Surrogate-model predictions

Formula & Theory & Remark & Ideal work of separation [J/m^2] \\
\hline
La(001) deposited on HfSiO4(101) (zircon structure) & estimated r²SCAN+rVV10 & this method failed a lab check: a work of adhesion's change between two substrates & 1.8 \\
hexagonal YGa2(11-20)/tetragonal CuMnAs(100) & estimated r²SCAN+rVV10 & - & 2.1 \\